Machine-learning estimates, not calculations

Task: estimate the surrogate r2SCAN+rVV10 result for the cubic HfW2(111)/trigonal ZrTe2(0001) interface.
Answer: ideal work of separation 2.09 J/m²

Q: What does surrogate r2SCAN+rVV10 give for Pm-3n Nb3Au(110) on P-6m2 WC(11-20)?
A: The ideal work of separation is 5.2 J/m².